Surrogate-model predictions

Calculations on substitutional Re on the C site immediately neighbouring P substituting for C in diamond with estimated HSE06 (remark: shallow levels aren't counted) yield a transition level for +1/0 relative to the VBM of 2.92 eV.

Calculations on a nearest-neighbor pair of gallium replacing a magnesium atom and substitutional bromine on the oxygen sublattice in MgO in Fm-3m with surrogate HSE06 yield a binding energy (positive if they attract) (Fermi level at the valence band's top) of -0.41 eV.

With estimated HSE06, we obtain for Cd on Si's site next to O on Hf's site in hafnon (HfSiO4) an energy gain upon Cd_Si(0) + O_Hf(+2) → Cd_Si–O_Hf(+2) of 1.6 eV.

Calculations on the P_O-Li_i complex in alpha-quartz SiO2 in P3221 with ML-predicted HSE06 (remark: shallow levels aren't counted) yield a transition level above valence band (0/-2) of 7.44 eV.